Values estimated by a neural network (not simulated directly):

With ML-r2SCAN meta-GGA, we obtain for NdGe₂Bi₃O₁₀ [F4̄3m, cubic] a largest longitudinal g of 18 mV m/N.
Calculations on LiHC₄O₄Br₂ [P1, triclinic] with ML-r2SCAN meta-GGA yield a largest longitudinal g of 220 mV m/N.